a-Si27Lu7.6O65.4 was studied in ML-r2SCAN+rVV10 (remark: a learned potential made the glass), where its elastic modulus equals 71 GPa.